Estimates for ideal, clean interfaces

We ran ML-predicted r2SCAN+rVV10 on a Cu2SnTe3 (010) (Imm2)/Co (10-11) (P63/mmc) stack and found that its work of separation is 1.76 J/m².